Estimates for ideal, clean interfaces

crystal & method & remark & W_sep [J m⁻²] \\
\hline
cubic BaSnO3(100)/rhombohedral NiCl2(0001) & ML-r2SCAN+rVV10 & - & 0.4 \\
tetragonal ZnF2(101)/cubic LiF(100) & ML-r2SCAN+rVV10 & - & 0.54 \\
cubic TiN(100)/cubic PbSe(110) & ML-r2SCAN+rVV10 & this method failed a lab check: work of separation & 0.92 \\
orthorhombic ZrSi2(021)/rhombohedral NaInS2(10-14) & ML-r2SCAN+rVV10 & this method failed a lab check: work of separation & 0.65 \\
hexagonal Mo2GaC(0001)/orthorhombic Y4C5(100) & ML-r2SCAN+rVV10 & - & 2.38 \\
cubic ZrB12(111)/cubic Ta(111) & ML-r2SCAN+rVV10 & - & 5.67 \\
P21/m HfTe3(001) on P63/mcm Mn5Ge3(10-10) & ML-r2SCAN+rVV10 & - & 0.97 \\
cubic Ir(111)/hexagonal Sc5Ge3(10-11) & ML-r2SCAN+rVV10 & - & 3.98 \\
Ca(001)/rock salt-structured NaF(001) interface & ML-r2SCAN+rVV10 & this method failed a lab check: a work of adhesion's change between two substrates & 0.37 \\
cubic LaSb(100)/cubic LuRh2(100) & ML-r2SCAN+rVV10 & - & 2.12 \\
I41/amd Sn(110) on I41/amd YPO4(100) & ML-r2SCAN+rVV10 & this method failed a lab check: work of separation & 0.48 \\
tetragonal CaZnF4(112)/trigonal HfS2(0001) & ML-r2SCAN+rVV10 & - & 0.29 \\
hexagonal BaAg5(10-10)/tetragonal LaOBr(001) & ML-r2SCAN+rVV10 & this method failed a lab check: work of separation & 0.45 \\
TiO2(100) (P42/mnm)/rhombohedral RbLaSe2(10-14) & ML-r2SCAN+rVV10 & - & 0.63 \\
tetragonal Ni3P(110)/cubic CoSi2(110) & ML-r2SCAN+rVV10 & - & 3.12 \\
P-3m1 PtTe2(0001) on Pm-3n V3Ge(100) & ML-r2SCAN+rVV10 & - & 2.11 \\
Ti(0001)/B-terminated CuAl2-structured W2B(001) interface & ML-r2SCAN+rVV10 & this method has passed no lab check, and failed one on pairs that react & 5.71 \\
orthorhombic FeSe2(101)/tetragonal GeO2(110) & ML-r2SCAN+rVV10 & - & 0.43 \\
cubic K3OI(100)/cubic PbF2(111) & ML-r2SCAN+rVV10 & - & 1.06 \\
Ce(001)/CuAl2-structured Ta2B(101) interface & ML-r2SCAN+rVV10 & this method has passed no lab check, and failed one on pairs that react & 3.43 \\
trigonal Nd2O3(01-11)/orthorhombic GeSe(100) & ML-r2SCAN+rVV10 & - & 0.62 \\
rhombohedral PrAlO3(10-14)/tetragonal CuBS2(101) & ML-r2SCAN+rVV10 & - & 0.79 \\
hexagonal MgMoN2(10-10)/orthorhombic OsAs2(010) & ML-r2SCAN+rVV10 & - & 1.87 \\
P63/mmc Cr2AlC(0001) on R3m Sb2TeSe2(0001) & ML-r2SCAN+rVV10 & this method failed a lab check: work of separation & 1.85 \\
monoclinic Sr2B2O5(100)/cubic AlP(110) & ML-r2SCAN+rVV10 & - & 0.83 \\
Fm-3m Co2MnAl(100) on P21/c Pt5Se4(001) & ML-r2SCAN+rVV10 & - & 2.74 \\
monoclinic Nb6C5(11-1)/rhombohedral PdCoO2(0001) & ML-r2SCAN+rVV10 & - & 4.46 \\
F-43m NiMnSb(110) on F-43m ZnTe(110) & ML-r2SCAN+rVV10 & this method failed a lab check: work of separation & 1.45 \\
hexagonal TaSi2(0001)/cubic PrMg(111) & ML-r2SCAN+rVV10 & - & 2.65 \\
cubic V(100)/cubic Rb2O(111) & ML-r2SCAN+rVV10 & this method failed a lab check: work of separation & 0.42 \\
orthorhombic PtSi(100)/orthorhombic Sn2S3(001) & ML-r2SCAN+rVV10 & this method failed a lab check: work of separation & 0.95 \\
P213 PdGa(100) on Fm-3m PbF2(111) & ML-r2SCAN+rVV10 & this method failed a lab check: work of separation & 0.56 \\